compound  method  remark  energy of formation (E_form) [eV per atom]
amorphous Si₀.₆₈La₀.₂₆Sc₀.₀₆O₁.₈₄  ML-r²SCAN  a learned potential made the glass  -3.18